# Learned estimates of DFT results (not first-principles results)

ML-r²SCAN+rVV10 gives 1T-TaS2/1L-HfSe2 a unrelaxed work of separation of 0.27 J/m².

ML-r²SCAN+rVV10 predicts that Ag(111)/1L-GaSe has a unrelaxed work of separation of 0.50 J/m².

ML-r²SCAN+rVV10 predicts that monolayer MoSSe (Se side down) on NbS2 has a unrelaxed work of separation of 0.36 J/m².

ML-r²SCAN+rVV10 gives Al(110)/1L-MoTe2 a unrelaxed work of separation of 0.58 J/m².

ML-r²SCAN+rVV10 gives monolayer ZrS2 on WSi2(110) a unrelaxed work of separation of 1.03 J/m².

ML-r²SCAN+rVV10 gives monolayer PtSe2 on NiSi2(110) a unrelaxed work of separation of 0.50 J/m².

ML-r²SCAN+rVV10 gives ZrN(100)/1L-GaSe a unrelaxed work of separation of 1.21 J/m².

ML-r²SCAN+rVV10 predicts that Ti3C2Cl2/1L-MoSSe (Se side down) has a unrelaxed work of separation of 0.29 J/m².

ML-r²SCAN+rVV10 gives monolayer BiOBr on Cd(10-10) a unrelaxed work of separation of 0.28 J/m².

ML-r²SCAN+rVV10 predicts that Al(110)/1L-SnO has a unrelaxed work of separation of 0.63 J/m².

ML-r²SCAN+rVV10 predicts that ZrSiS/1L-SnSe has a unrelaxed work of separation of 0.39 J/m².

ML-r²SCAN+rVV10 predicts that monolayer MoSSe (S side down) on Ti3C2Cl2 has a unrelaxed work of separation of 0.29 J/m².